Estimates, from a fitted model

Columns: ML-estimated Debye temperature Θ_D [K]; ML-estimated thermal conductivity [W/(m K)]; ML-estimated melting point [K]; ML-estimated volume per atom [Å³ per atom]
Yb2Zr2O7 | 510, 2.51, 2500, 12.62
La(Ag3Ru)4 | 230, 13.3, 1300, 17.29
HfCoGe | 350, 5.4, 1900, 15.15
SiNi2HgSb2 | 240, 23.3, 1000, 18.31
As3FePd4 | 220, 8.2, 1100, 15.44
Bi2Au | 140, 19.0, 680, 26.7
KSrN | 260, 2.49, 1000, 23.8
Mn2.15Ir4.5Te0.5B2 | 300, 9.1, 1700, 12.81
PtSb1.7Sn0.3 | 260, 3.23, 1300, 22.8
MgSb2Zn2 | 230, 2.04, 1100, 24.0
Pt10Cr10Ni40Mn40 | 390, 38.1, 1600, 12.85
SrCa2P2 | 320, 4.24, 1800, 28.3
Co0.85V2Se3.59S0.41 | 280, 2.59, 1300, 17.69
NiSn2 | 240, 52, 1000, 19.43
PrCrSn3 (P63/mmc) | 200, 3.50, 1200, 23.5
ZnB2O4 (zinc metaborate) | 770, 13.6, 1600, 8.74